Surrogate-model predictions

Calculations on a vacancy on the Hf site beside substitutional P on the O sublattice in monoclinic HfO2 with ML-estimated HSE06 yield a binding energy (positive if they attract) (P_O(-1) + v_Hf(-4) → P_O–v_Hf(-5)) of 0.11 eV.
Calculations on K on Al's site next to Sb on Al's site in wurtzite AlN with ML-estimated HSE06 yield a complex binding energy with E_F at the valence band's top of -0.47 eV.